Estimates, from a fitted model

# ML-estimated band gap [eV]; ML-estimated melting temperature [K]
Sr3IrRuO7 | 0.29, 1796
B₂O₆PRb | 7.62, 1079
Hg₃Mo₂Nd₆S₁₂Se₄ | 1.39, 1420
BaCoI₄O₁₂ | 3.02, 857
BiCsFe₂O₅ | 1.90, 1356
Cu₀.₉₅O₀.₀₅NiC₄N₄ | 2.65, 724
Br₉ClK₃Mg₃Tl | 4.61, 742
Hf0.5Zn0.16Ge1.84Ga0.5N3 | 2.84, 1661